Calculated results with some random noise added

approximate HSE06 run on gallium(III) nitride (GaN), Ga-vacancy-assisted migration of Ga-site Mg, q=-4 (remark: The guest and the vacancy have formal charges of one sign, so they may repel, and be kept together only by the definition) finished: migration energy for two-dimensional diffusion in the (0 0 1) plane = 1.61 eV
approximate HSE06 run on monoclinic hafnium dioxide, interstitial Ta (Ta_i) diffusion, q=+5 finished: energy barrier for migration along [1 0 1] = 2.07 eV
approximate r²SCAN run on GeO2 (P42/mnm), Mn migration by the interstitial mechanism, rutile, charge +3, unpaired electrons: 4 finished: energy barrier for migration along [0 0 1] = 0.59 eV
approximate r²SCAN run on tetragonal strontium titanium oxide, interstitial vanadium diffusion, q=+5 finished: energy barrier for three-dimensional migration = 1.54 eV